Machine-learning estimates, not calculations

[ML-r2SCAN+rVV10] cubic Ni (100) covered by cubic LaB6 (111): work per unit area to separate the interface into two free surfaces = 3.01 J/m2
[ML-r2SCAN+rVV10] tetragonal CdSnP2 (101) covered by hexagonal TaB2 (10-11) (remark: this method failed a lab check: work of separation): work per unit area to separate the interface into two free surfaces = 1.24 J/m2
[ML-r2SCAN+rVV10] cubic ScAuSn (110) covered by hexagonal NbB2 (0001) (remark: this method failed a lab check: work of separation): work per unit area to separate the interface into two free surfaces = 3.54 J/m2
[ML-r2SCAN+rVV10] hexagonal Tc (10-10) covered by cubic PtSn2 (111): work per unit area to separate the interface into two free surfaces = 2.53 J/m2
[ML-r2SCAN+rVV10] hexagonal MnAs (10-10) covered by orthorhombic V6Si5 (110): work per unit area to separate the interface into two free surfaces = 2.43 J/m2
[ML-r2SCAN+rVV10] Fm-3m Mg2Ge(111) on Cmcm La3TaO7(110): work per unit area to separate the interface into two free surfaces = 1.21 J/m2
[ML-r2SCAN+rVV10] orthorhombic P (010) covered by rhombohedral CaSnO3 (10-14): work per unit area to separate the interface into two free surfaces = 0.43 J/m2
[ML-r2SCAN+rVV10] Sr (111) coating on Al-terminated LiAlO2 (101) (γ-LiAlO2 structure) (remark: this method failed a lab check: a work of adhesion's change between two substrates): reversible work per unit area to separate the interface into two free surfaces = 1.65 J/m2
[ML-r2SCAN+rVV10] cubic Ge (111) covered by rhombohedral Bi (01-15) (remark: this method failed a lab check: work of separation): work per unit area to separate the interface into two free surfaces = 1.19 J/m2
[ML-r2SCAN+rVV10] cubic Ni (111) covered by TiSi2 (021) [Cmcm]: work per unit area to separate the interface into two free surfaces = 3.85 J/m2
[ML-r2SCAN+rVV10] Fd-3m HfMo2(110) on F-43m AlSb(110) (remark: this method failed a lab check: work of separation): work per unit area to separate the interface into two free surfaces = 2.8 J/m2
[ML-r2SCAN+rVV10] Pm-3m ZrIr3(100) on Fm-3m Rh(111): work per unit area to separate the interface into two free surfaces = 5.36 J/m2